ML-r2SCAN+rVV10 gives a-Ge11La47S42 (remark: a learned potential made the glass) a tensile modulus of 53 GPa. ML-r2SCAN+rVV10 predicts that amorphous 90.6HfO2–4.2Ta2O5–5.2PbO (mol%) (remark: a learned potential made the glass) has a tensile modulus of 139 GPa. ML-r2SCAN+rVV10 predicts that amorphous Zn54Si40W6 oxide (remark: a learned potential made the glass) has a tensile modulus of 73 GPa. ML-r2SCAN+rVV10 gives amorphous 71.8SnO2–19.2In2O3–9Ta2O5 (mol%) (remark: a learned potential made the glass) a tensile modulus of 118 GPa. ML-r2SCAN+rVV10 predicts that amorphous 70.9La2O3–29.1SiO2 (mol%) (remark: a learned potential made the glass) has a tensile modulus of 78 GPa. ML-r2SCAN+rVV10 predicts that amorphous 44.4Al2O3–38.7HfO2–8.9Ta2O5–8.1Sc2O3 (mol%) (remark: a learned potential made the glass) has a tensile modulus of 145 GPa. ML-r2SCAN+rVV10 predicts that a-Ga0.69B0.31O1.286N0.143 (remark: a learned potential made the glass) has a tensile modulus of 97 GPa. ML-r2SCAN+rVV10 gives amorphous 72HfO2–21SiO2–7MgO (mol%) (remark: a learned potential made the glass) a tensile modulus of 129 GPa. ML-r2SCAN+rVV10 predicts that amorphous 78.5ZnO–16.8SiO2–4.7Ta2O5 (mol%) (remark: a learned potential made the glass) has a tensile modulus of 89 GPa. ML-r2SCAN+rVV10 gives amorphous 70.9B2O3–29.1SiO2 (mol%) (remark: a learned potential made the glass) a tensile modulus of 31.6 GPa. ML-r2SCAN+rVV10 predicts that amorphous Ti73Al14B10Si3 oxide (remark: a learned potential made the glass) has a tensile modulus of 118 GPa. ML-r2SCAN+rVV10 predicts that amorphous Ge37Sb22Si8Se33 (remark: a learned potential made the glass) has a tensile modulus of 35.2 GPa. ML-r2SCAN+rVV10 predicts that amorphous Ge63Zr23Ta9Bi5 oxide (remark: a learned potential made the glass) has a tensile modulus of 66 GPa. ML-r2SCAN+rVV10 gives a-Se69H17N14 (2.154 g/cc) (remark: a learned potential made the glass) a tensile modulus of 23.2 GPa. ML-r2SCAN+rVV10 predicts that amorphous Ga73Cu24Zn3 oxide (remark: a learned potential made the glass) has a tensile modulus of 104 GPa. ML-r2SCAN+rVV10 gives a-As26Sb20Ga10S44 (remark: a learned potential made the glass) a tensile modulus of 27.1 GPa.